Q: What does ML-r2SCAN give for the (10-10) facet of intermetallic BaPd3In2 (space group P6/mmm)?
A: The DFT-r2SCAN adsorption energy of atomic oxygen is -0.38 eV.

Q: What does an ML model of the study of adsorption in HSE06 (starting from r2SCAN's structures) give for the (100) facet of intermetallic AuFeCo14 (space group Amm2)?
A: The DFT-HSE06 adsorption energy of atomic hydrogen is -0.63 eV.

Task: estimate the ML-BEEF-vdW, on RPBE's structures result for the (311) surface of Pd3Te4 (space group Fd-3m).
Answer: H adsorption energy (BEEF-vdW) 0.25 eV

Task: estimate the ML model of the study of adsorption in HSE06+D4 (starting from r2SCAN's structures) result for the (111) surface of MnRh3 (space group Pm-3m).
Answer: adsorption energy ΔE_F calculated with HSE06+D4 -0.33 eV

Q: What does ML-RPBE give for the (021) facet of intermetallic ThFe3Cu2 (space group Cmmm)?
A: The DFT (RPBE) adsorption energy for S* is -2.76 eV.

Q: What does ML-RPBE give for the (001) facet of Pd6GeTe2 (space group I4mm)?
A: The DFT (RPBE) adsorption energy for Cl* is 0.07 eV.

Q: What does ML-RPBE give for the (010) facet of intermetallic GdNiGa2 (space group Cmcm)?
A: The ΔE_ads(CO) at the RPBE level is -1.04 eV.

Q: What does an ML model of the study of adsorption in HSE06 (starting from r2SCAN's structures) give for the (0001) facet of intermetallic Ti3Bi2Ta2 (space group R-3m)?
A: The DFT-HSE06 adsorption energy of atomic oxygen is -0.92 eV.

Task: estimate the ML model of the study of adsorption in HSE06 (starting from r2SCAN's structures) result for the (100) facet of intermetallic MgNiZn2 (space group P21/m).
Answer: energy of adsorption of OH from the Heyd–Scuseria–Ernzerhof (HSE06) functional -1.10 eV

Task: estimate the ML-r2SCAN result for the (001) facet of Fe4Pb2O (iron lead oxide) (space group I4/mmm).
Answer: DFT-r2SCAN adsorption energy of atomic fluorine -0.45 eV

Task: estimate the ML-RPBE result for the (105) surface of Zr19Al5 (space group Immm).
Answer: ΔE_ads(OH) at the RPBE level -2.25 eV

Q: What does an ML model of the study of adsorption in HSE06 (starting from r2SCAN's structures) give for the (011) surface of La8InNi2Ir3 (space group Fmm2)?
A: The DFT-HSE06 adsorption energy of atomic carbon is 2.23 eV.

Task: estimate the ML-RPBE result for the (001) surface of Ti3Re2AgPt (space group P4/mmm).
Answer: DFT (RPBE) adsorption energy for H* -0.04 eV

Task: estimate the ML-RPBE result for the (101) facet of K3OCl (space group Pnma).
Answer: DFT (RPBE) adsorption energy for C* 3.86 eV

Q: What does ML-RPBE give for the (0001) facet of NbAl3Co2Se2 (niobium aluminum cobalt selenide) (space group P63/mmc)?
A: The DFT (RPBE) adsorption energy for H* is 0.17 eV.

Task: estimate the ML-RPBE result for the (011) facet of intermetallic Pd4MnPb (space group Immm).
Answer: DFT (RPBE) adsorption energy for Cl* -0.89 eV